{"formula": "In8W7Se14S8", "sg": "R3, #146", "xc": "ML-r2SCAN+rVV10", "B0 [GPa]": 34}
{"formula": "CrTiNbO6", "sg": "P42nm", "xc": "ML-r2SCAN+U and HSE06", "εs": 51}
{"formula": "Ag3SbF12", "sg": "P-1", "xc": "ML-r2SCAN+U", "remark": "without LO-TO splitting", "ω_max(Γ) [cm⁻¹]": 641}
{"formula": "Ti2SnO6", "sg": "P21/c", "case": "(112) surface", "xc": "ML-r2SCAN+rVV10", "surface energy σ [J m-2]": 1.4}
{"formula": "Cs3La2CeS6", "sg": "C2/m, #12", "case": "T = 300 K", "xc": "ML-r2SCAN+rVV10", "lattice thermal conductivity κ_pure of isotopically pure material [W m-1 K-1]": 2.3}
{"formula": "junction between AgNbO3 and La0.5Bi0.5LuO3 on K0.5Na0.5NbO3(001)", "xc": "an ML model of a dielectric-dependent hybrid with spin–orbit coupling", "remark": "this method failed a lab check", "Ec(La0.5Bi0.5LuO3) - Ec(AgNbO3) [eV]": 1.9}
{"formula": "TlGeI3", "sg": "Pnma", "case": "(001) surface, from the bulk band edges", "xc": "ML-DFT-HSE06", "E_vac − E_VBM [eV]": 5.7}
{"formula": "LiScTe2", "sg": "P2/m", "xc": "ML-r2SCAN+rVV10", "electron band mass [m_0]": 0.5}
{"formula": "SrFe2(PO4)2", "sg": "R-3, #148", "xc": "ML-DFT-HSE06", "ion-clamped dielectric constant": 3.1}
{"formula": "bilayer CuI", "xc": "ML-r2SCAN+rVV10", "remark": "this method failed a lab check", "work of adhesion [J m-2]": 0.26}
{"formula": "largely disordered SrTa on amorphous ZrO2", "xc": "ML-DFT-r2SCAN", "remark": "a learned potential made the glass; this method failed a lab check", "gate electrode EWF [eV]": 3.5}
{"formula": "Ba8Ra4P6O3", "sg": "P2_1, #4", "xc": "ML-r2SCAN and r2SCAN+rVV10", "εs": 27}
{"formula": "Bi2O2(O2)", "sg": "C2/m, #12", "case": "(401) face", "xc": "ML-DFT-r2SCAN", "surface energy σ [J m-2]": 0.6}
{"formula": "melt-quenched amorphous 82.2HfO2·8.1Ta2O5·5.4ZrO2·4.3PbO", "xc": "ML-r2SCAN with HSE06's shift", "remark": "a learned potential made the glass; this method failed a lab check", "estimated Tauc bandgap Eg [eV]": 4.9}
{"formula": "LiY3GeS7", "sg": "P63", "xc": "ML-r2SCAN+rVV10", "hole effective mass mp* [m_0]": 1.2}
{"formula": "Mo4FeInC2", "sg": "P-6m2, #187", "xc": "ML-DFT-r2SCAN", "plasma frequency ωp [eV]": 3.3}
{"formula": "Ag2Sn3(V2O7)2", "sg": "P-4, #81", "xc": "ML-r2SCAN+U", "remark": "without LO-TO splitting", "ω_max(Γ) [cm⁻¹]": 887}
{"formula": "Ce15Ta2W3C15", "sg": "Cmcm, #63", "xc": "ML-DFT-r2SCAN", "estimated energy gap [eV]": 0.0}
{"formula": "Tm/β-Ga2O3(001) Schottky junction", "xc": "ML-DFT-r2SCAN", "interface energy E_int [J m-2]": -6.7}
{"formula": "Fm-3m PtIn2(110) on Pbcn Rh2S3(001), fit 2", "xc": "ML-r2SCAN+rVV10", "remark": "this method failed a lab check", "interfacial work of separation [J m-2]": 1.6}
{"formula": "junction between LaLuO3 and K0.5Ag0.5TaO3 on CaHfO3(001)", "xc": "an ML model of a dielectric-dependent hybrid with spin–orbit coupling", "remark": "this method failed a lab check", "Ev(LaLuO3) - Ev(K0.5Ag0.5TaO3) [eV]": 0.2}
{"formula": "(11-28) ScZrRe3V surface", "sg": "P-6m2, #187", "xc": "ML-DFT-r2SCAN", "vacuum work function [eV]": 3.8}
{"formula": "ZrOsSe4 bilayer", "xc": "ML-r2SCAN+rVV10", "remark": "this method failed a lab check", "work of adhesion [J m-2]": 0.34}
{"formula": "amorphous Ta66Al24Si10 oxide", "xc": "ML-r2SCAN with HSE06's shift", "remark": "a learned potential made the glass; this method failed a lab check", "estimated Tauc bandgap Eg [eV]": 4.8}
{"formula": "a-HfO2/crystalline IrC interface", "xc": "ML-DFT-r2SCAN", "remark": "a learned potential made the glass", "unrelaxed W_sep [J m-2]": 1.9}
{"formula": "KWTaO6", "sg": "Ima2, #46", "xc": "ML-DFT-r2SCAN", "hole effective mass mp* [m_0]": 3.0}
{"formula": "AgZn2InTe4", "sg": "I-42m, #121", "case": "neutral V_Te center, in the tellurium-rich limit", "xc": "ML-r2SCAN+rVV10", "ΔEf [eV]": 2.4}
{"formula": "KLuCoO3", "sg": "Cmcm", "xc": "ML-r2SCAN+U", "electron band mass [m_0]": 3}
{"formula": "Zr", "sg": "P6/mmm", "case": "dilute Ag solute", "xc": "ML-DFT-r2SCAN", "ΔH_sol (elemental solute reference) [eV]": 0.3}
{"formula": "(01-15) NaErTe2 surface", "sg": "R-3m, #166", "case": "from the bulk band edges", "xc": "ML-r2SCAN+rVV10", "remark": "4f levels left out", "E_vac − E_VBM [eV]": 4.9}
{"formula": "Ti3Se4", "sg": "P-1, #2", "xc": "ML-DFT-r2SCAN", "plasma frequency ωp [eV]": 1.3}
{"formula": "V64AgSi31C32", "sg": "P-6m2, #187", "xc": "ML-DFT-r2SCAN", "estimated energy gap [eV]": 0.0}